Predictions of a model fitted to DFT for known or invented materials

ML-r2SCAN run on LaRhSr2Al4 (space group R-3m, No. 166) finished: Im ε_inter at ħω = 3 eV = 9.3
ML-r2SCAN run on Ca3Mg2Zn (space group P4/mmm, No. 123) finished: Im ε_inter at ħω = 3 eV = 5.23
ML-r2SCAN run on Y5Ru4Pd (space group P4/mmm) finished: Im ε_inter at ħω = 3 eV = 9.8
ML-r2SCAN run on Ba2Ga3Al5 (space group P-4m2, No. 115) finished: Im ε_inter at ħω = 3 eV = 18.5
ML-r2SCAN run on NiCuGa (space group Cm, No. 8) finished: Im ε_inter at ħω = 3 eV = 10.0
ML-r2SCAN run on Ti2Rh5Nb (space group Pbam, No. 55) finished: Im ε_inter at ħω = 3 eV = 31.7
ML-r2SCAN run on SrRh2CrGa4 (space group R-3m) finished: Im ε_inter at ħω = 3 eV = 9.8
ML-r²SCAN+rVV10 run on ScGaTe (space group R3m, No. 160) finished: Im ε_inter at ħω = 3 eV = 14.0
ML-r2SCAN run on CuMoN2 (space group P6_3/mmc, No. 194) finished: Im ε_inter at ħω = 3 eV = 12.4
ML-r2SCAN run on Ta2MnCoIr2Al2 (space group P-4m2) finished: Im ε_inter at ħω = 3 eV = 24.9
ML-r2SCAN run on Sr3Pd2Sc9 (space group Immm, No. 71) finished: Im ε_inter at ħω = 3 eV = 7.21
ML-r2SCAN run on Ag4AuNi5 (space group P4/mmm, No. 123) finished: Im ε_inter at ħω = 3 eV = 8.9
ML-r2SCAN run on YW2 (space group Cmcm, No. 63) finished: Im ε_inter at ħω = 3 eV = 18.3
ML-r2SCAN run on Nb2Pt4Au3 (space group C2/m, No. 12) finished: Im ε_inter at ħω = 3 eV = 25.9
ML-r2SCAN run on Hf2IrPd (space group Cmcm) finished: Im ε_inter at ħω = 3 eV = 11.5
ML-r2SCAN run on RhBa2Ni (space group Fmmm) finished: Im ε_inter at ħω = 3 eV = 10.9